compound	symmetry	system	theory	remark	result
ZnAg2Te2	Pnma	(011) surface	ML-r2SCAN+rVV10	-	surface formation energy 0.40 J m-2
PbSe3	P21/m, monoclinic	-	ML-r2SCAN+rVV10	-	predicted VBM–CBM gap 0.09 eV
Ba in W at 450 K	-	-	ML-r2SCAN meta-GGA	-	Gibbs free energy of grain boundary segregation -3.07 eV
amorphous Si74Ge26 oxide	-	-	ML-r2SCAN+rVV10	a learned potential made the glass	energy of formation -2.64 eV/atom
NaFe11W3O24	C2/m, monoclinic	-	ML-HSE06 hybrid DFT	-	predicted VBM–CBM gap 0.66 eV
(01-15)-oriented KDyS2 surface	R-3m, rhombohedral	-	ML-r2SCAN+rVV10	4f levels left out	ionisation energy 4.93 eV
TlPt3O4	Fm-3m	-	ML-r2SCAN meta-GGA	-	average electron effective mass 1.46 mₑ
(130)-oriented YCaSn2 surface	Cmcm, orthorhombic	-	ML-r2SCAN meta-GGA	-	work function 3.70 eV
(10-12)-oriented nickel(II) antimonate surface	P-31m, trigonal	from the bulk band edges	ML-HSE06 hybrid DFT	-	ionisation energy 8.85 eV
Pd5Ge3	P63/mmc	-	ML-r2SCAN meta-GGA	-	heat of formation -0.43 eV/atom
(001)-oriented Cs2TeBrClF4 surface	P-1, triclinic	from the bulk band edges	ML-HSE06 hybrid DFT	-	ionisation energy 6.91 eV
BaCo8NbSi4	I4/mcm	(110) surface	ML-r2SCAN meta-GGA	-	work function 2.61 eV
HgMg3Te4	P-4m2, tetragonal	neutral Mg monovacancy (V_Mg), under magnesium-rich conditions	ML-r2SCAN+rVV10	-	ΔEf 3.96 eV
BaCuAu2Si	P4/mmm, tetragonal	-	ML-r2SCAN meta-GGA	-	predicted VBM–CBM gap 0.00 eV
LuPt on amorphous HfSiO4	-	-	ML-r2SCAN meta-GGA	a learned potential made the glass; this method failed a lab check	effective gate work function φm,eff 3.91 eV
LaSc2Ni4Al2	C2/m, monoclinic	-	ML-r2SCAN meta-GGA	-	predicted VBM–CBM gap 0.00 eV